Estimates for ideal, clean interfaces

When the NiAl(110)/SrMoO₄(112) interface is calculated with estimated r²SCAN+rVV10 (remark: this method failed a lab check: a work of adhesion's change between two substrates), the work of separation is 0.76 J m-2. When Fm3̄m PtIn₂(111) on a Fm3̄m Co₂FeAl(110) substrate is calculated with estimated r²SCAN+rVV10, the work of separation is 2.2 J m-2. When P6₃/mcm Zr₅Si₃(0001) on a Fm3̄m CaF₂(111) substrate is calculated with estimated r²SCAN+rVV10 (remark: this method failed a lab check: work of separation), the work of separation is 0.88 J m-2. When the Ni(001)/RuSi(110) interface is calculated with estimated r²SCAN+rVV10 (remark: this method has passed no lab check, and failed one on pairs that react), the work of separation is 4.24 J m-2. We ran estimated r²SCAN+rVV10 on P4/nmm BiOF(001) on a Fm3̄m Mg₂Si(111) substrate and found that its work of separation is 1.09 J m-2. We ran estimated r²SCAN+rVV10 on Fm3̄m Ir(111) on an I4/m Ga₂Te₅(100) substrate (remark: this method failed a lab check: work of separation) and found that its work of separation is 1.71 J m-2. We ran estimated r²SCAN+rVV10 on P6₃/mmc Be(0001) on a P6̄2m Pd₂Si(0001) substrate and found that its work of separation is 3.08 J m-2. We ran estimated r²SCAN+rVV10 on Pm3̄m AuZn(110) on an I4̄2d CuInSe₂(101) substrate (remark: this method failed a lab check: work of separation) and found that its work of separation is 1.02 J m-2. We ran estimated r²SCAN+rVV10 on Pnma FeB(210) on Fm-3m Cu(100) and found that its work of separation is 2.98 J m-2. When Im3̄m Ta(110) on a Pm3̄m ScPt(110) substrate is calculated with estimated r²SCAN+rVV10, the work of separation is 3.96 J m-2. We ran estimated r²SCAN+rVV10 on C2/m NbSb₂(201̄) on a P4/nmm LaSF(001) substrate (remark: this method failed a lab check: work of separation) and found that its work of separation is 0.46 J m-2. When the La(001)/LiGaO₂(010) interface is calculated with estimated r²SCAN+rVV10 (remark: this method failed a lab check: a work of adhesion's change between two substrates), the work of separation is 2.23 J m-2. When P2₁/m ZrTe₃(001) on an I4̄2d CuInSe₂(110) substrate is calculated with estimated r²SCAN+rVV10 (remark: this method failed a lab check: work of separation), the work of separation is 0.38 J m-2. We ran estimated r²SCAN+rVV10 on Cmmm Nb₅B₆(010) on a F4̄3m BP(110) substrate (remark: this method failed a lab check: work of separation) and found that its work of separation is 3.69 J m-2. We ran estimated r²SCAN+rVV10 on P2₁3 CoSi(110) on a Fd3̄m Fe₃O₄(100) substrate and found that its work of separation is 2.03 J m-2. When Fm3̄m Ir₂P(100) on a F4̄3m AlAs(110) substrate is calculated with estimated r²SCAN+rVV10 (remark: this method failed a lab check: work of separation), the work of separation is 3.45 J m-2. When Cmcm TaB(010) on a Cmce Ba₅Sb₄(100) substrate is calculated with estimated r²SCAN+rVV10 (remark: this method failed a lab check: work of separation), the work of separation is 2.32 J m-2. We ran estimated r²SCAN+rVV10 on Fm3̄m Ir(110) on an Ibam SiSe₂(100) substrate (remark: this method failed a lab check: work of separation) and found that its work of separation is 1.87 J m-2. When Fm-3m CaF2(111) on Fm-3m Cs2TeBr6(111) is calculated with estimated r²SCAN+rVV10, the work of separation is 0.25 J m-2. We ran estimated r²SCAN+rVV10 on Pm3̄m HfRu(110) on a Pm3̄m YZn(110) substrate and found that its work of separation is 3.06 J m-2. We ran estimated r²SCAN+rVV10 on P4₂/mnm RuO₂(100) on a R3̄m RbHoSe₂(101̄4) substrate (remark: this method failed a lab check: work of separation) and found that its work of separation is 0.96 J m-2. We ran estimated r²SCAN+rVV10 on Mo(110) on NbSi2(11−21) (C40 structure) (remark: this method has passed no lab check, and failed one on pairs that react) and found that its work of separation is 4.44 J m-2. We ran estimated r²SCAN+rVV10 on Cmcm ZrGe₂(021) on a R3̄m RbSmSe₂(0001) substrate (remark: this method failed a lab check: work of separation) and found that its work of separation is 0.35 J m-2. When TiN(001) on ZrO2-ended BaZrO3(001) (cubic perovskite structure) is calculated with estimated r²SCAN+rVV10 (remark: this method failed a lab check: a work of adhesion's change between two substrates), the work of separation is 1.01 J m-2. We ran estimated r²SCAN+rVV10 on Pm3̄m NdZn(100) on a Fm3̄m ThN(111) substrate and found that its work of separation is 2.45 J m-2. We ran estimated r²SCAN+rVV10 on Pm3̄m ScAl₃(100) on a Fm3̄m TbN(100) substrate (remark: this method failed a lab check: work of separation) and found that its work of separation is 1.64 J m-2. When I4/mmm Bi₂O₂Se(112) on an I4̄2m Ag₂BaGeS₄(100) substrate is calculated with estimated r²SCAN+rVV10, the work of separation is 0.41 J m-2. We ran estimated r²SCAN+rVV10 on P4132 Ta3Al2C(110) on Fd-3m Lu2Ti2O7(110) (remark: this method failed a lab check: work of separation) and found that its work of separation is 1.88 J m-2. When Im3̄m W(110) on a Pa3̄ RuS₂(100) substrate is calculated with estimated r²SCAN+rVV10 (remark: this method failed a lab check: work of separation), the work of separation is 3.24 J m-2. We ran estimated r²SCAN+rVV10 on P6₃/mmc LaSeF(0001) on a F4̄3m InP(111)A substrate and found that its work of separation is 0.94 J m-2. When P6₃/mmc K₃Sb(101̄0) on a Pm3̄m BaZrO₃(110) substrate is calculated with estimated r²SCAN+rVV10, the work of separation is 0.34 J m-2. We ran estimated r²SCAN+rVV10 on Pnma CaH₂(100) on a P2₁/c ZrO₂(111̄) substrate and found that its work of separation is 1.45 J m-2.